Estimated by a model fitted to DFT

Crystal & Theory & Remark & Work of separation [J/m²] \\
\hline
zinc-blende BeTe(110) on top of tetragonal Cu₂CdGeSe₄(001) & ML-estimated r2SCAN+rVV10 & - & 0.3 \\
Pm-3m LaSn3(100) on P63/mcm Hf5Al3N(10-10) & ML-estimated r2SCAN+rVV10 & - & 2.29 \\
Li(110) bonded to tugarinovite-structured MoO₂(100) & ML-estimated r2SCAN+rVV10 & this method has passed no lab check, and failed one on pairs that react & 2.39 \\
rhombohedral GeSb₂Te₄(0001) on top of cubic CdF₂(110) & ML-estimated r2SCAN+rVV10 & - & 0.39 \\
P-62m Pt2Ge(11-21) on Pm-3m VIr3(100) & ML-estimated r2SCAN+rVV10 & - & 4.69 \\
hexagonal Hf₅Ge₃(0001) on top of tetragonal YB₄(100) & ML-estimated r2SCAN+rVV10 & - & 3.92 \\
tetragonal TaO₂(100) on top of rhombohedral AlF₃(0001) & ML-estimated r2SCAN+rVV10 & this method failed a lab check: work of separation & 1.76 \\
NiAs-type RhTe(101̄0) on top of cubic YPt₃(100) & ML-estimated r2SCAN+rVV10 & - & 2.19 \\
Au(001) bonded to C40-structured TaSi₂(0001) & ML-estimated r2SCAN+rVV10 & this method has passed no lab check, and failed one on pairs that react & 2.96 \\
hexagonal Sr(0001) on top of tetragonal Ba₂PbO₄(001) & ML-estimated r2SCAN+rVV10 & this method failed a lab check: work of separation & 1.96 \\
hexagonal LaCu₂(101̄0) on top of tetragonal Ta₂B(101) & ML-estimated r2SCAN+rVV10 & - & 4.04 \\
Im-3m Li(110) on Pm-3n V3Si(100) & ML-estimated r2SCAN+rVV10 & - & 2.07 \\
Ga(010) on BaF2(110) (fluorite structure) & ML-estimated r2SCAN+rVV10 & this method failed a lab check: a work of adhesion's change between two substrates & 0.4 \\
R32 Ni3S2(10-11) on Fd-3m PrPt2(110) & ML-estimated r2SCAN+rVV10 & - & 2.14 \\
hexagonal Hf₃Al₃C₅(0001) on top of tetragonal Nb₅Si₃(101) & ML-estimated r2SCAN+rVV10 & - & 3.04 \\
CsCl-type PrCd(110) on top of cubic TiN(100) & ML-estimated r2SCAN+rVV10 & - & 1.49 \\
tetragonal TiAl₃(112) on top of hexagonal SrAg₅(112̄1) & ML-estimated r2SCAN+rVV10 & - & 2.07 \\
SiC(100) [F4̄3m] on top of cubic NbRuSb(100) & ML-estimated r2SCAN+rVV10 & - & 4.29 \\
P63/mmc Cr2AlC(0001) on I4/m CsAgO(101) & ML-estimated r2SCAN+rVV10 & this method failed a lab check: work of separation & 0.9 \\
CuZn(110) bonded to rutile-structured SnO₂(110) & ML-estimated r2SCAN+rVV10 & this method failed a lab check: a work of adhesion's change between two substrates & 1.63 \\
cubic ZrB₁₂(100) on top of fcc Ni(100) & ML-estimated r2SCAN+rVV10 & - & 4.75 \\
Pnnm PtGe2(110) on P-6m2 NbN(10-10) & ML-estimated r2SCAN+rVV10 & - & 1.22 \\
tetragonal MnIr(101) on top of cubic TiIr₃(111) & ML-estimated r2SCAN+rVV10 & - & 5.49 \\
hexagonal WN(101̄2) on top of hexagonal Ta₂AlC(0001) & ML-estimated r2SCAN+rVV10 & - & 6.03 \\
cubic Pd₃Sn(111) on top of perovskite LaRhO₃(110) & ML-estimated r2SCAN+rVV10 & this method failed a lab check: work of separation & 1.86 \\
cubic Rb₂PtCl₆(111) on top of hexagonal SrIn₂P₂(0001) & ML-estimated r2SCAN+rVV10 & - & 0.68 \\
cubic ScPtSb(100) on top of half-Heusler ZrCoBi(100) & ML-estimated r2SCAN+rVV10 & - & 2.49 \\
cubic LaZn(110) on top of tetragonal Nb₅Ge₃(110) & ML-estimated r2SCAN+rVV10 & - & 2.88 \\
tetragonal RbN₃(001) on top of cubic NaF(100) & ML-estimated r2SCAN+rVV10 & - & 0.18 \\
cubic ScPd₃(100) on top of orthorhombic Ir₃Si₄(100) & ML-estimated r2SCAN+rVV10 & - & 3.98 \\
bcc Na(110) on top of rhombohedral Pt₃Te₄(0001) & ML-estimated r2SCAN+rVV10 & - & 1.02 \\
P63/mmc Os(0001) on R-3c InF3(0001) & ML-estimated r2SCAN+rVV10 & this method failed a lab check: work of separation & 1.2 \\